Estimates, from a fitted model

Each compound, then its ML-estimated band gap energy [eV]
Sm2B2MoO9, 3.44
Ba2GdAlTe5, 1.52
Ba2SrMoO6, 2.84
Cu2GeSe1.48O1.52, 1.45
MgAl2Se4, 3.46
Li3AsSe4, 1.84
Sc2Co2S2O3 (I4/mmm, No. 139), 1.62
Ba0.8Sr1.2GdInTe5, 1.35